compound	space group	system	theory	remark	result
triclinic C₆H₁₆Cl₆N₄O₄Re	#2	-	ML-r2SCAN+rVV10	-	bulk elastic modulus 17.6 GPa
trigonal Ga₇Ir₇NiPtSr₁₆	#164	-	ML-r2SCAN+rVV10	-	Drude plasma energy ħΩ_p 2.02 eV
RuGaF7	Cmcm	-	ML-r2SCAN+rVV10	-	predicted bandgap 0.93 eV
amorphous Pr₀.₅Hf₀.₅O₁.₀₇N₀.₄₆/Si stack	-	-	ML-r2SCAN with hybrid band edges	a learned potential made the glass; this method failed a lab check; 4f levels left out	conduction band offset Ec(Pr₀.₅Hf₀.₅O₁.₀₇N₀.₄₆) − Ec(Si) 1.22 eV
monoclinic Al₃GeMgN₅	#7	(010)-oriented surface, from the bulk band edges	ML-r²SCAN	-	ionization potential 5.71 eV
triclinic C₂₆H₃₂F₂S₂	#2	-	ML-r2SCAN+rVV10	-	hole eff. mass 6.6 m_e
monoclinic BCrNa₃O₇P	#11	-	ML-r2SCAN+U	-	formation energy -2.49 eV atom⁻¹
amorphous Te₀.₅₈Sn₀.₂₇Al₀.₀₉As₀.₀₆	-	-	ML-r2SCAN+rVV10	a learned potential made the glass	elastic modulus 24.4 GPa
rhombohedral AsMg₆N₂P	#155	-	ML-r²SCAN	-	bulk elastic modulus 91 GPa
amorphous silicon tantalum yttrium oxynitride (Si₀.₇₃Ta₀.₁₅Y₀.₁₂O₁.₄₉₁N₀.₃₅)	-	-	ML-r²SCAN	a learned potential made the glass	E_form -2.59 eV atom⁻¹
amorphous Ti₀.₆₂P₀.₃₈Ox	-	-	ML-r2SCAN+rVV10	a learned potential made the glass	E_form -2.95 eV atom⁻¹
amorphous Co₀.₇₆B₀.₁₁Mo₀.₀₉Ga₀.₀₄	-	-	ML-r²SCAN	a learned potential made the glass	E_form 0.10 eV atom⁻¹
tetragonal francium mercury oxide (Fr₂HgO₂)	#82	-	ML-r²SCAN	-	modulus of elasticity in shear 6.7 GPa
hexagonal lanthanum beryllium aluminum sulfide (La₃BeAlS₇)	#173	Ni_Al	ML-r2SCAN with HSE06 band edges	further charges may be stable	charge-state transition level (-/0) referenced to the VBM 0.51 eV
triclinic As₁₆Ge₇SbTlZn₇	#1	-	ML-HSE06	-	predicted bandgap 0.34 eV
hexagonal intermetallic Sr₅La₇Y₅Sc₇	#191	-	ML-PBEsol + spin-orbit coupling	-	room-temperature resistivity 204 μΩ-cm